Within ML-r²SCAN+rVV10, C10H10SbN11 (Cmc21, no. 36) is found to have an E_f of 0.11 eV/atom.
OsIn4 (P-1) was studied in ML-DFT-r2SCAN, where its bulk modulus equals 76 GPa.